Values estimated by a neural network:

## (10-2) monoclinic MoCr2SiO6 surface (space group P2_1/m)
ML-r2SCAN+U results
direction-averaged surface stress (tensile positive): 0.27 N/m

## (111) cubic TiFeSr2O6 surface (space group Fm-3m)
ML-r²SCAN results
direction-averaged surface stress (tensile positive): -1.49 N/m

## (100) monoclinic Cr2Nb2N3 surface (space group C2/m)
ML-r²SCAN results
direction-averaged surface stress (tensile positive): 0.01 N/m

## ScIn3S6 (space group C2/m), (001) surface
ML-r²SCAN results
direction-averaged surface stress (tensile positive): 0.44 N/m

## (0001) trigonal RhYTeO6 surface (space group P-31c)
ML-r²SCAN results
direction-averaged surface stress (tensile positive): -2.24 N/m

## Ca2Rh (space group Pnma), (100) surface
ML-r²SCAN results
direction-averaged surface stress (tensile positive): 1.00 N/m

## (10-1) monoclinic Sn6Co4Mn surface (space group Cm)
ML-r²SCAN results
direction-averaged surface stress (tensile positive): 1.08 N/m

## RhPo (space group R-3m), (01-12) surface
ML-r²SCAN results
direction-averaged surface stress (tensile positive): 0.79 N/m

## (110) cubic MgMnVSi surface (space group F-43m)
ML-r²SCAN results
direction-averaged surface stress (tensile positive): 1.66 N/m

## InBi2O6 (space group P-3m1), (0001) surface
ML-r²SCAN results
direction-averaged surface stress (tensile positive): 1.02 N/m

## (111) gamma-dinickel orthosilicate surface
ML-r2SCAN+U results
direction-averaged surface stress (tensile positive): -1.44 N/m

## In2Fe2Cl (space group P63/mmc), (10-14) surface
ML-r2SCAN+rVV10 results
direction-averaged surface stress (tensile positive): 0.29 N/m